Machine-learning estimates, not calculations

monoclinic HfO₂, pair made of silicon on the hafnium site and silicon on the oxygen site (SiHf–SiO) by surrogate HSE06 hybrid DFT (remark: shallow levels aren't counted) → transition level above valence band (+6/+4) 1.75 eV